Estimates, from a fitted model

ML-estimated fundamental gap [electronvolts]:
CoB$_{0.1}$C$_{0.9}$O$_{3}$ 3.8
K$_{3}$Ca$_{3}$CrP$_{5}$ 0.9
Rb$_{2}$NaAuCl$_{6}$ 1.9
SrLa$_{2}$WO$_{7}$ 3.6
pseudobrookite-type TiGa$_{2}$O$_{5}$ 3.6
Sb3Se4 1.1
Ca$_{3}$Nd$_{3}$As$_{7}$O$_{9}$ 1.7
tetragonal Na$_{2}$FeV$_{4}$O$_{12}$ (space group P4/nbm) 1.9
Nd0.98Pr0.02Fe3Ga4O12 2.2
Na2Mg2S3O12 7.9
trigonal Rb$_{2}$B$_{2}$Te (space group P$\bar{3}$m1) 2.7
HfTl$_{2}$BaS$_{4}$ 2.1
LiScCo$_{2}$O$_{4}$ 2.7
RbSnTaS5 1.7
Zn6In4Ni3Sb3As7 0.53
TmRhO$_{3}$ 1.8